Machine-learning estimates, not calculations

Compound	Method	Remark	Work of separation [J/m²]
Rh(001) on NiGe(111) (MnP structure)	surrogate r2SCAN+rVV10	this method has passed no lab check, and failed one on pairs that react	4.3